trigonal CaMg₂N₂ (P-3m1), Al_{Mg} center | ML-HSE06 hybrid DFT (remark: further charges may be stable) | donor level (+1/0) above Ev 3.27 eV
interface between PdCu and AlGaAs₂(001) | ML-r2SCAN meta-GGA | interface energy 0.12 J m⁻²